Estimates for ideal, clean interfaces

Crystal  Theory  Remark  Work of separation [J/m²]
Ir₃Si (101) (I4/mcm) on top of MgPdF₆ (112̄0) (R3̄)  ML-predicted r²SCAN+rVV10  this method failed a lab check: work of separation  2.49
Au (001) on top of N-terminated Ta₂N (112̄1)  ML-predicted r²SCAN+rVV10  this method has passed no lab check, and failed one on pairs that react  1.74
Pbcn FeAl3Si2(110) on Fddd TiSi2(010)  ML-predicted r²SCAN+rVV10  -  2.66
W (100) (Im3̄m) on top of PtSe₂ (0001) (P3̄m1)  ML-predicted r²SCAN+rVV10  -  2.56
RuAl (110) on top of Ta-terminated Ta₂N (101̄1)  ML-predicted r²SCAN+rVV10  this method has passed no lab check, and failed one on pairs that react  4.57
Zr₃Si (100) (P4₂/n) on top of ZnS (110) (F4̄3m)  ML-predicted r²SCAN+rVV10  this method failed a lab check: work of separation  2.35
Ccce AuSn4(001) on P-6m2 MoP(0001)  ML-predicted r²SCAN+rVV10  -  3.16
Cd (101̄1) (P6₃/mmc) on top of Nb₅Si₃ (110) (I4/mcm)  ML-predicted r²SCAN+rVV10  -  2.77
PbCl₂ (101) (Pnma) on top of As₂Se₃ (010) (P2₁/c)  ML-predicted r²SCAN+rVV10  -  0.36
P213 PdGa(100) on P63/mmc Ti(0001)  ML-predicted r²SCAN+rVV10  -  3.65
YSi (001) (Cmcm) on top of VTc (110) (Pm3̄m)  ML-predicted r²SCAN+rVV10  -  3.17
V₃B₄ (001) (Immm) on top of PtGe₂ (110) (Pnnm)  ML-predicted r²SCAN+rVV10  -  3.58
I-42d CuGaSe2(101) on I-42d MgGeP2(101)  ML-predicted r²SCAN+rVV10  -  0.9
Pm-3m HfRu(100) on Cmcm ScGe(111)  ML-predicted r²SCAN+rVV10  -  3.72
P63/mmc Hf(0001) on Pm-3m ScAl3(111)  ML-predicted r²SCAN+rVV10  -  3.27
LaCu₂ (0001) (P6/mmm) on top of HfO₂ (010) (Pbca)  ML-predicted r²SCAN+rVV10  this method failed a lab check: work of separation  1.86